Approximate values: calculated results with some random noise added.

The table lists the approximate r²SCAN E_bind (> 0 is attractive) for Si_Hf⁻² + Va_O⁰ → (Si_Hf-Va_O)⁻² for Hf-site Si adjacent to a vacant O site in polar orthorhombic hafnium(IV) oxide (No. 29) as 0.70 eV.
The E_bind (> 0 is attractive) for EF = Ev + Eg/2 that approximate HSE06 assigns to B on C's site next to Ga on Si's site in 4H-SiC (P63mc) is about -0.42 eV.
Turning to As on Si's site next to a vacancy of Si in zinc-blende SiGe (F-43m, an ordered alloy) (remark: As_Si–v_Si(+1) can rearrange into a lower defect), the approximate r²SCAN E_bind (> 0 is attractive) for As_Si⁺¹ + Va_Si⁰ → (As_Si-Va_Si)⁺¹ amounts to 0.31 eV.
Method: approximate PBE0; property: E_bind (> 0 is attractive) for Be_Ga⁰ + Li_Ga⁺¹ → (Be_Ga-Li_Ga)⁺¹; structure: Be on Ga's site next to Li on Ga's site in β-Ga2O3 (C2/m) (remark: the host may rearrange around Be_Ga–Li_Ga(+1)); value: about 0.84 eV.
System: Hf-site Nb adjacent to N in an interstitial position in baddeleyite-type hafnium(IV) oxide (remark: Nb_Hf–N_i can rearrange into a lower defect; N_i can rearrange into a lower defect); functional: approximate HSE06; E_bind (> 0 is attractive) for EF = Ev + Eg/2: 0.34 eV.
Note on O-site S adjacent to O-site S in monoclinic hafnium(IV) oxide (No. 14) (remark: a level of S_O–S_O may be missing): E_bind (> 0 is attractive) for S_O⁺² + S_O⁺² → (S_O-S_O)⁺⁴ with approximate r²SCAN is about 0.00 eV.
For the E_bind (> 0 is attractive) for Si_C⁰ + F_i⁻¹ → (Si_C-F_i)⁻¹ for a Si antisite on the C site adjacent to F in an interstitial position in 4H-carborundum (No. 186), the approximate r²SCAN value is 0.6 eV.
The E_bind (> 0 is attractive) for B_Al⁰ + Hf_Al⁰ → (B_Al-Hf_Al)⁰ for Al-site B adjacent to Al-site Hf in wurtzite aluminium nitride (No. 186), according to approximate PBE0, is 0.49 eV.
Note that the approximate HSE06 E_bind (> 0 is attractive) for n-type limit, EF = Ec for O-site F adjacent to H in an interstitial position in alpha-quartz germanium(IV) oxide (remark: the host may rearrange around H_i(-1)) is about 0.3 eV.
Approximate r²SCAN | C in an interstitial position adjacent to H in an interstitial position in c-elemental silicon | E_bind (> 0 is attractive) for C_i⁰ + H_i⁰ → (C_i-H_i)⁰ | 2.53 eV
Approximate HSE06 E_bind (> 0 is attractive) for p-type limit, EF = Ev for Zn on Al's site next to a vacancy of O in α-Al2O3 (R-3c): 0.38 eV.
The approximate HSE06 number for the E_bind (> 0 is attractive) for n-type limit, EF = Ec of O-site N adjacent to O-site S in beta-gallium sesquioxide is about -0.42 eV.
If approximate HSE06 is used for Hf-site La adjacent to a vacant O site in ordered Hf0.5Zr0.5O2 (No. 7, ordered mixed crystal), the resulting E_bind (> 0 is attractive) for La_Hf⁻¹ + Va_O⁻² → (La_Hf-Va_O)⁻³ is 0.63 eV.
